These calculated values have been blurred a little, so none is exact.

At the approximate PBE0 level, the (2+/+) double donor level above the valence band for Zr_Al-v_N in AlN (aluminium nitride) is 2.68 eV.
The predicted energy of segregation to the interface from within GaN for interfacial Sc occupying Ga or In lattice sites in the In0.25Ga0.75N/GaN(0001) heterostructure (2.85×10¹⁴ per cm²) (remark: a nearly equal site gives another shift), using approximate DFT-r2SCAN, is -0.10 eV.
[approximate DFT-HSE06] The E_bind (> 0 is attractive) for neutral defects for Fe_Ga-Mg_Ga in beta-gallium sesquioxide is 0.10 eV.
If approximate DFT-HSE06 is used for N_O-v_O in sinoite (disilicon dinitride oxide) (remark: at or just beyond a band edge in HSE06), the resulting (2−/3−) triple acceptor level below the conduction band is -0.07 eV.
Note that the approximate DFT-HSE06 E_bind (> 0 is attractive) for neutral defects for Be_B-C_B in BN (boron nitride) (F-43m, No. 216) is 5.86 eV.
For reference, the approximate DFT-r2SCAN (0/−) acceptor level above the valence band for Mg_Si-P_Si in β-trisilicon tetranitride (P6_3/m, No. 176) is about -0.08 eV.
If approximate r2SCAN+rVV10 with HSE06 band edges is used for Pnma MgB4(101)/R3m GeTe(11-20), the resulting valence-band offset (film minus the substrate) is 0.0 eV.
Modelling Sb in place of As or P at the interface of In0.5Ga0.5As on InP(001) (0.72×10¹⁴ per cm²) with approximate DFT-r2SCAN, one finds that the energy of segregation to the interface from within InP is 0.00 eV.
Note on Mo in Ag at 850 K: segregation energy at the most favourable site with approximate DFT-r2SCAN is -0.15 eV.
Here the valence-band offset (bottom layer minus the top layer) for a bilayer with BiTeCl on top of PtO2 (remark: this method failed a lab check: barrier for holes) is given by approximate r2SCAN+rVV10 with HSE06 band edges as about -0.80 eV.
[approximate r2SCAN (Ansatz, on VASP's structure, k points: 4)] The dopant segregation energy referenced to the bulk for substitutional Al on Si site 1 (1 Ge and 3 Si neighbors) in layer 5 of the a-Ti0.33(Si,Ge)0.67/Si0.5Ge0.5 interface (sample 4) is -0.13 eV.
For reference, the approximate DFT-r2SCAN segregation energy at the most favourable site for carbon in platinum at 700 K is -0.8 eV.
Checked the approximate DFT-r2SCAN (+/0) donor level above the valence band for Ge_C-v_C in diamond (carbon) and got 0.33 eV.
For Mn_Ga-Ga_i in GaN (gallium mononitride) (remark: Mn_Ga–Ga_i(+1) has rearranged away from the named sites; Mn_Ga–Ga_i(0) has rearranged away from the named sites; at or just beyond a band edge in HSE06), the approximate DFT-r2SCAN (+/0) donor level above the valence band is about 2.88 eV.
For Ga_Mg-v_O in MgO (magnesium monoxide), we find the approximate DFT-HSE06 E_bind (> 0 is attractive) for Fermi level at the conduction band minimum to be 0.8 eV.
